Formula  Method  Remark  ΔVt [V]
amorphous SiO2–HfO2 dielectric stack incorporating a layer of P–Nd–O with cation fractions of 50% P and 50% Nd  ML-r²SCAN  a learned potential made the glass; this method failed a lab check; the HfO2 is largely crystalline  -0.443
amorphous SiO2–HfO2 dielectric stack incorporating a layer of Ho–Ga–O with cation fractions of 75% Ho and 25% Ga  ML-r²SCAN  a learned potential made the glass; this method failed a lab check; the HfO2 is largely crystalline  -0.265
amorphous SiO2–HfO2 dielectric stack incorporating a layer of Mo–P–O with cation fractions of 50% Mo and 50% P  ML-r²SCAN  a learned potential made the glass; this method failed a lab check; the HfO2 is largely crystalline  -0.358
amorphous SiO2/HfO2 gate stack with TmO_x dipole layer  ML-r²SCAN  a learned potential made the glass; this method failed a lab check; the HfO2 is largely crystalline  -0.244
amorphous SiO2/HfO2 with an oxide layer of 75% Bi and 25% Nb  ML-r²SCAN  a learned potential made the glass; this method failed a lab check; the HfO2 is largely crystalline  -0.576
amorphous SiO2–HfO2 dielectric stack incorporating a layer of Ho–Ti–O with cation fractions of 75% Ho and 25% Ti  ML-r²SCAN  a learned potential made the glass; this method failed a lab check; the HfO2 is largely crystalline  -0.246
amorphous SiO2/HfO2 with an oxide layer of 50% Ho and 50% Mg  ML-r²SCAN  a learned potential made the glass; this method failed a lab check; the HfO2 is largely crystalline  -0.343
amorphous SiO2/HfO2 with an oxide layer of 50% Be and 50% Mg  ML-r²SCAN  a learned potential made the glass; this method failed a lab check; the HfO2 is largely crystalline  -0.148